Formula  Symmetry  System  Method  Result
(021) La2Pd4Cu3 surface  Cmce  -  ML-r²SCAN  surface energy per unit area 1.2 J/m²
BaFeGe2  C2/m  Ge and Fe on each other's sites, charge: 0  ML-r²SCAN  formation energy of a pair of neighbouring anti-site defects 1.3 eV